The following values are all machine-learning estimates of the named functional's results, rather than calculations or measurements. Some random noise has been added.

For Ag(111) on Si2N2O(010) (sinoite structure) with 9.3 atoms/nm² of Cl between them (remark: not checked against measurements), the ML-predicted r2SCAN relaxed separation work is about 0.4 J/m².
Using ML-predicted r2SCAN+rVV10, we find that the work of separation after relaxation for CoAl(110)/MoB2(01-12) (rhombohedral MoB2 structure) with a sheet density of 7.7e14 Cl atoms per cm² between film and substrate (remark: this method has passed no lab check, and failed one on pairs that react) is 1.1 J/m2.
Result for Sb(0001) deposited over a sheet density of 6.8e14 B atoms per cm² on W2C(111) (ζ-Fe2N structure) (remark: not checked against measurements), ML-predicted r2SCAN level, relaxed separation work (lower of the values for leaving the impurity on the film or on the substrate): about 0.5 J/m2.
Note that the ML-predicted r2SCAN+rVV10 interfacial work of separation for Na(110) in contact with Sc2O3(110) (bixbyite structure) across an interface containing 1.2e15 S atoms per square centimetre (remark: this method failed a lab check: a work of adhesion's change between two substrates) is 0.3 J/m2.
In the case of the Ag(001)-on-Ti-ended 211 MAX-type Ti2SC(0001) interface carrying H at an areal density of 4.4 nm^-2 (remark: not checked against measurements), the relaxed adhesion energy (work per area to split the interface, minimized over which surface keeps the impurity) from ML-predicted r2SCAN is 2.3 J/m².
The ML-predicted r2SCAN data give the work of separation (relaxed separated slabs minus the joined interface, per unit area, with the impurity on its preferred side) for the Mo(110)-on-LiF(001) (rock salt structure) interface carrying 12.7 atoms/nm² of Cl (remark: not checked against measurements) as 0.0 J/m².
The ML-predicted r2SCAN+rVV10 number for the interfacial work of separation (both surfaces relaxed, impurity retained by the one that binds it more strongly) of Co(0001) on Y2SiO5(001) (X2 oxyorthosilicate structure) with Mg at 0.76 monolayer coverage between them (remark: this method failed a lab check: a work of adhesion's change between two substrates) is 0.99 J/m².
For W(110) in contact with V-ended V3Si(001) (A15 structure) across an interface containing 6.9 atoms/nm² of O (remark: this method has passed no lab check, and failed one on pairs that react), we find the ML-predicted r2SCAN+rVV10 separation energy per unit area (after relaxation, impurity kept on the side that minimizes the energy) to be 2.8 J/m².
